Estimated by a model fitted to DFT

## m-HfO2, Mo_Hf–Sc_Hf pair
ML-predicted HSE06 results
association energy (energy released on pairing) for neutral defects: 2.97 eV

## zinc blende InP, Ga_In–Li_i pair
ML-estimated HSE06 results
association energy (energy released on pairing) for Ga_In^{×} + Li_i^{•} ⇌ (Ga_In-Li_i)^{•}: 0.01 eV

## 2H-AlN, Sn_Al–Co_i pair
estimated HSE06 results
association energy (energy released on pairing) for neutral defects: 1.58 eV

## zinc blende CdTe, O_Te–O_Te pair
ML-estimated HSE06 results
association energy (energy released on pairing) for Fermi energy at the valence band edge: 0.16 eV

## zinc blende SiGe (F-43m, No. 216), Zn_Si–F_i pair, ordered mixed crystal
ML-estimated HSE06 results
association energy (energy released on pairing) for neutral defects: 1.34 eV

## 4H-SiC, As_C–F_i pair
surrogate HSE06 results
association energy (energy released on pairing) for Fermi energy at mid-gap: 0.64 eV

## low quartz (SiO2), C_Si–Cd_Si pair
ML-estimated HSE06 results
association energy (energy released on pairing) for Fermi energy at the valence band edge: 0.9 eV

## rutile TiO2 (P4_2/mnm, No. 136), diffusion of interstitial tantalum, triply positive
ML-r2SCAN results
migration barrier: 1.74 eV

## bixbyite In2O3, Be_In–Li_i pair
ML-predicted HSE06 results
association energy (energy released on pairing) for neutral defects: 2.44 eV

## Hf1 O4 Zr1 (Pc, No. 7), F_i–H_i pair, ordered mixed crystal
ML-HSE06 results
remark: shallow levels aren't counted
(2−/0) transition level below the conduction band: 1.43 eV

## θ-Al2O3 (C2/m, No. 12), diffusion of interstitial arsenic, net charge +5
ML-predicted r2SCAN results
migration barrier: 2.09 eV

## rock salt TaC (Fm-3m, No. 225), platinum–vacancy pair moving on the carbon sublattice
ML-predicted r2SCAN results
migration barrier: 4.09 eV

## wurtzite GaN, Sn_Ga–Na_i pair
ML-predicted HSE06 results
association energy (energy released on pairing) for Sn_Ga^{•} + Na_i^{•} + 2 e⁻ ⇌ (Sn_Ga-Na_i)^{×}: -0.21 eV

## ZrO2 (P21/c), Se migration by the interstitial mechanism, monoclinic, charge +2
ML-predicted r2SCAN results
migration barrier: 2.58 eV

## beta-Si3N4, Hf_Si–Be_i pair
ML-estimated HSE06 results
remark: shallow levels aren't counted
acceptor ionization energy (−/0): 4.75 eV

## diamond (C), Te_C–V_C pair
ML-predicted HSE06 results
remark: shallow levels aren't counted
(0/+) donor level above the valence band: 1.87 eV

## sinoite (Si2N2O), Lu_Si–P_Si pair
surrogate HSE06 results
remark: shallow levels aren't counted
(2−/0) transition level above the valence band: 5.23 eV

## diamond-cubic Ge (Fd-3m, No. 227), substitutional gold impurity complexed with interstitial vanadium
ML-estimated HSE06 results
association energy (energy released on pairing) for neutral defects: 1.86 eV

## MgO (Fm-3m), C migration by the interstitial mechanism, rock-salt, charge +2
ML-estimated r2SCAN results
migration barrier: 2.27 eV

## diamond cubic Si, V_Si–Na_i pair
estimated HSE06 results
association energy (energy released on pairing) for neutral defects: 1.45 eV

## 2H-MoS2, Cl_S–Sn_Mo pair
estimated HSE06 results
association energy (energy released on pairing) for Cl_S^{•} + Sn_Mo′ ⇌ (Cl_S-Sn_Mo)^{×}: 0.85 eV

## rutile SnO2 (P4_2/mnm, No. 136), beryllium–vacancy pair moving on the tin sublattice, net charge -6
surrogate r2SCAN results
migration barrier: 1.76 eV

## c-BN, Ca_B–Ge_B pair
surrogate HSE06 results
association energy (energy released on pairing) for neutral defects: 5.15 eV

## La2O3 (P-3m1), Co migration by the interstitial mechanism, hexagonal, charge +2
estimated r2SCAN results
migration barrier: 1.04 eV